Machine-learning estimates, not calculations

the orthorhombic LaRh(010)/cubic Na<sub>2</sub>Se(110) interface was studied in ML-predicted r2SCAN+rVV10 (remark: this method failed a lab check: work of separation), where its W<sub>sep</sub> equals 0.6 J/m^2.

the zinc-blende BeTe(100)/orthorhombic Bi<sub>2</sub>TeO<sub>5</sub>(100) interface was studied in ML-predicted r2SCAN+rVV10, where its W<sub>sep</sub> equals 1 J/m^2.

the rhombohedral Ba<sub>2</sub>PCl(0001)/trigonal La<sub>2</sub>O<sub>3</sub>(0001) interface was studied in ML-predicted r2SCAN+rVV10, where its W<sub>sep</sub> equals 0.4 J/m^2.

Within ML-predicted r2SCAN+rVV10, the cubic SrS(100)/rhombohedral KNdTe<sub>2</sub>(10-11) interface is found to have a W<sub>sep</sub> of 0.3 J/m^2.

Within ML-predicted r2SCAN+rVV10, the cubic HfN(100)/hexagonal SrPd<sub>5</sub>(0001) interface is found to have a W<sub>sep</sub> of 3.4 J/m^2.

the tetragonal ZrAl<sub>3</sub>(001)/L21 Co<sub>2</sub>FeAl(100) interface was studied in ML-predicted r2SCAN+rVV10, where its W<sub>sep</sub> equals 5.6 J/m^2.

Cmcm CaAg(010) on Pnma GeSe(100) was studied in ML-predicted r2SCAN+rVV10 (remark: this method failed a lab check: work of separation), where its W<sub>sep</sub> equals 1.2 J/m^2.

Within ML-predicted r2SCAN+rVV10, the hexagonal Pt<sub>2</sub>Si<sub>3</sub>(0001)/benitoite-type BaTiSi<sub>3</sub>O<sub>9</sub>(0001) interface (remark: this method failed a lab check: work of separation) is found to have a W<sub>sep</sub> of 2.1 J/m^2.

Within ML-predicted r2SCAN+rVV10, the hexagonal Cr<sub>2</sub>AlC(10-10)/orthorhombic IrSi(101) interface is found to have a W<sub>sep</sub> of 2.5 J/m^2.

the Os(0001)–NaTaO<sub>3</sub>(010) (orthorhombic perovskite structure) interface was studied in ML-predicted r2SCAN+rVV10 (remark: this method failed a lab check: a work of adhesion's change between two substrates), where its W<sub>sep</sub> equals 1 J/m^2.

Within ML-predicted r2SCAN+rVV10, the hexagonal LiPd(10-10)/orthorhombic YGe<sub>3</sub>(010) interface is found to have a W<sub>sep</sub> of 3.1 J/m^2.

Within ML-predicted r2SCAN+rVV10, the MoSi2-type OsAl<sub>2</sub>(001)/rhombohedral CaCN<sub>2</sub>(11-20) interface is found to have a W<sub>sep</sub> of 1.2 J/m^2.

Within ML-predicted r2SCAN+rVV10, F-43m AlP(110) on P-3m1 CaI2(0001) is found to have a W<sub>sep</sub> of 0.2 J/m^2.

Within ML-predicted r2SCAN+rVV10, Pnma NiGe(011) on I4/mcm BaTe2(112) (remark: this method failed a lab check: work of separation) is found to have a W<sub>sep</sub> of 1 J/m^2.

the B2 PrMg(110)/cubic YPd<sub>3</sub>(100) interface was studied in ML-predicted r2SCAN+rVV10, where its W<sub>sep</sub> equals 3.3 J/m^2.

Within ML-predicted r2SCAN+rVV10, the fcc Cu(111)/trigonal CaMg<sub>2</sub>As<sub>2</sub>(0001) interface (remark: this method failed a lab check: work of separation) is found to have a W<sub>sep</sub> of 1.4 J/m^2.